Compound  Method  Remark  Young's modulus [GPa]
amorphous As36Si15Sn18Te31  ML-r2SCAN+rVV10  a learned potential made the glass  28.2
amorphous SiBCO (atomic ratio Si:B:C:O = 37:28:30:5, mass density 2.613 g cm⁻³)  ML-r2SCAN+rVV10  a learned potential made the glass  233
amorphous Cu85Zr5Al5P5  ML-r²SCAN  a learned potential made the glass; the modulus is about 15% above a fully relaxed glass's  94
amorphous Al–Hf–Si–O–N (16.1 at.% Al, 15.7 at.% Hf, 11.8 at.% Si, 11.3 at.% O and 45.2 at.% N)  ML-r2SCAN+rVV10  a learned potential made the glass  191